Estimates, from a fitted model

It is well established that the ML-estimated band gap of Cu1.72Ag0.28ZnSnSe4 [I-4] is 0.86 eV.

Cs$_{4}$Dy$_{5}$Cl$_{19}$ is known to have a room-temperature ML-estimated thermal conductivity of 1.06 W m⁻¹ K⁻¹.

A: Sr4Cu3O7 has an ML-estimated refractive index n of 2.3.

Thanks — so Sc7Ti4GeTe5S2 has an ML-estimated longitudinal sound velocity of 5.3 km/s, right?

We note that MnNbIr has an ML-estimated shear modulus of 83 GPa.

By comparison, the ML-estimated Youngs modulus of TiSi$_{3}$ is 240 GPa.

It is known that RbGeS2 has an ML-estimated atomic volume Ω of 28.5 Å³ per atom.

The ML-estimated E_g of CeSO is of order 2.22 eV.

We take the ML-estimated Debye characteristic temperature of Cr$_{1.97}$Fe$_{0.03}$GeC to be 438 K.

Quick answer: P63/mmc OCo3 has a room-temperature ML-estimated enthalpy of formation of -0.45 eV/atom.

Caption: CsZnCl$_{3}$ unit cell. ML-estimated refractive index: 1.61.

At room temperature, SmLaO$_{3}$ has an ML-estimated refractive index n of 2.08.